{"compound": "CaTi2O5", "space_group": "Pnma", "method": "ML-r2SCANh", "remark": "without LO-TO splitting", "highest Γ-point phonon frequency [cm^-1]": 942}
{"compound": "P-4m2 InGaP2(001) [zincblende (100)] on I4/mmm K2HgO2(001)", "method": "ML-r2SCAN+rVV10 with HSE06 band edges", "band offset VBM(InGaP2) − VBM(K2HgO2) [eV]": 2.43}
{"compound": "CaNiCo2O6", "space_group": "Cm", "method": "ML-r²SCAN", "G [GPa]": 63}
{"compound": "Sc3As2", "space_group": "P63/mmc", "method": "ML-r²SCAN", "G [GPa]": 52}
{"compound": "film of Cu(111) on In2O3(11−20) (corundum type)", "method": "ML-r2SCAN+rVV10 with HSE06 band edges", "barrier height ΦBn [eV]": -0.39}
{"compound": "ZnO/Al0.6875Ga0.3125N on AlN(0001)", "method": "ML-HSE06+SOC", "remark": "this method failed a lab check", "band offset CBM(Al0.6875Ga0.3125N) − CBM(ZnO) [eV]": 1.32}
{"compound": "Ba5Pt2O9", "space_group": "P321", "system": "hydrogen interstitial defect (H(i))", "method": "ML-DD-RSH-CAM", "remark": "further charges may be stable", "acceptor ionization energy (0/-) [eV]": 2.99}
{"compound": "film of Pd(001) on TaN(11−20) (ε-TaN type)", "method": "ML-r2SCAN+rVV10", "remark": "this method failed a lab check", "interfacial cleavage energy [J m-2]": 2.69}
{"compound": "C7H6ClNO", "space_group": "P21/c", "system": "neutral H vacancy, H-rich", "method": "ML-r²SCAN", "formation energy [eV]": 2.00}
{"compound": "AlAg2", "space_group": "I4/mcm", "system": "Al/Ag site exchange, charge: 0", "method": "ML-r²SCAN", "E_f (close antisite pair) [eV]": 0.53}
{"compound": "a-As38Sb17Te45", "method": "ML-HSE", "remark": "a learned potential made the glass", "estimated band gap excluding tail states [eV]": 1.29}
{"compound": "NaI(100) (Fm-3m) on top of Ca4Sb2O(001) (I4/mmm)", "method": "ML-r2SCAN+rVV10", "remark": "this method failed a lab check", "work of separation (WoS) [J m-2]": 0.51}
{"compound": "Pt3Zn3P", "space_group": "Pmc21", "method": "ML-r²SCAN", "ωp [eV]": 4.05}
{"compound": "amorphous Sr0.9Si0.1O1.1 gate dielectric on GaN", "method": "ML-r2SCAN with hybrid band edges", "remark": "a learned potential made the glass; this method failed a lab check", "electron tunneling barrier [eV]": 1.38}
{"compound": "ordered Sn0.75Ge0.25O2", "space_group": "Immm", "system": "copper interstitial defect (Cu(i))", "method": "ML-HSE", "remark": "further charges may be stable", "donor level (+/0) above Ev [eV]": 2.93}
{"compound": "CsScPb2O4", "space_group": "Amm2", "system": "oxygen-site magnesium (MgO)", "method": "ML-r2SCAN with HSE06 band edges", "remark": "further charges may be stable", "acceptor ionization energy (0/-) [eV]": 2.55}
{"compound": "a-Sb15Se53Te26S6", "method": "ML-r2SCAN+rVV10", "remark": "a learned potential made the glass", "gravimetric density [g cm⁻³]": 5.00}
{"compound": "Ba3Au2Zn2", "space_group": "Immm", "method": "ML-r²SCAN", "electron-phonon resistivity at 300 K [micro-ohm cm]": 70}
{"compound": "Co2S3", "space_group": "Pbcn", "system": "cobalt vacancy hopping, ion charge: 3, path: the easiest", "method": "ML-HSE06 on a learned potential's paths", "barrier height for migration [eV]": 2.25}
{"compound": "SiCu2", "space_group": "Cmcm", "method": "ML-r²SCAN", "bulk modulus K [GPa]": 147}
{"compound": "KAsMoO6", "space_group": "Pna21", "method": "ML-r²SCAN", "r2SCAN-calculated ε_inf": 3.93}
{"compound": "MgGaClO6", "space_group": "P4_2nm", "method": "ML-HSE", "estimated E_gap [eV]": 3.72}
{"compound": "Ba8NaSr2Be8Pd8", "space_group": "P-1", "method": "ML-r²SCAN", "bulk modulus K [GPa]": 24.1}
{"compound": "amorphous 59.6Al2O3–23.9La2O3–16.5TiO2 (mol%)", "method": "ML-r2SCAN with HSE06's shift", "remark": "a learned potential made the glass; this method failed a lab check", "estimated optical band gap Eg from the Tauc plot [eV]": 4.68}
{"compound": "interface between Zr2Ni and SiGe(100)", "method": "ML-r²SCAN", "γ_int [J m-2]": -0.74}
{"compound": "Cu2MoO4", "space_group": "Fd-3m", "method": "ML-r²SCAN", "r2SCAN-calculated ε_inf": 10.8}
{"compound": "tetragonal LiBO2", "method": "ML-r²SCAN", "estimated E_gap [eV]": 7.71}
{"compound": "LaNb2C(001) surface", "space_group": "Pbam", "method": "ML-r²SCAN", "workfunction [eV]": 2.58}
{"compound": "La3YS6O24", "space_group": "Cc", "method": "ML-r²SCAN", "εs": 8.5}
{"compound": "Zr9Cr4Ag", "space_group": "P63/mmc", "method": "ML-r²SCAN", "E_f [eV per atom]": 0.07}
{"compound": "SnSe(010) (Cmcm) on top of BaNbO3(100) (Pm-3m)", "method": "ML-r2SCAN+rVV10", "remark": "this method failed a lab check", "work of separation (WoS) [J m-2]": 1.01}
{"compound": "Zn2SnS4", "space_group": "I-4", "system": "sulfur-on-tin antisite (SSn)", "method": "ML-HSE", "remark": "further charges may be stable", "donor level (+/0) above Ev [eV]": 0.90}